Estimates for ideal, clean interfaces

We ran estimated r2SCAN+rVV10 on RhSi(110) [P2$_1$3] grown on NaLuS$_2$(10$\bar{1}$4) [R$\bar{3}$m] (remark: this method failed a lab check: work of separation) and found that its separation work is 0.75 J m-2.

When Ta$_2$Se(001) [P4/nmm] grown on AgInTe$_2$(001) [I$\bar{4}$2d] is calculated with estimated r2SCAN+rVV10 (remark: this method failed a lab check: work of separation), the separation work is 0.3 J m-2.

We ran estimated r2SCAN+rVV10 on YSi$_2$(11$\bar{2}$0) [P6/mmm] grown on Nb$_3$Si$_2$(100) [P4/mbm] and found that its separation work is 2.61 J m-2.

We ran estimated r2SCAN+rVV10 on Ti$_2$O(10$\bar{1}$0) [P$\bar{3}$m1] grown on WN(10$\bar{1}$0) [P$\bar{6}$m2] and found that its separation work is 4.34 J m-2.

When PtCoO$_2$(0001) [R$\bar{3}$m] grown on VNi$_3$(112) [I4/mmm] is calculated with estimated r2SCAN+rVV10, the separation work is 6.13 J m-2.

We ran estimated r2SCAN+rVV10 on Ti$_5$Si$_3$(10$\bar{1}$0) [P6$_3$/mcm] grown on K$_2$S$_3$(010) [Cmc2$_1$] (remark: this method failed a lab check: work of separation) and found that its separation work is 3.54 J m-2.

We ran estimated r2SCAN+rVV10 on Ni$_3$B(001) [Pnma] grown on HfO$_2$(10$\bar{1}$) [P2$_1$/c] (remark: this method failed a lab check: work of separation) and found that its separation work is 2.06 J m-2.

When P6/mmm LaGa2(10-12) on F-43m AlSb(100) is calculated with estimated r2SCAN+rVV10 (remark: this method failed a lab check: work of separation), the separation work is 1.7 J m-2.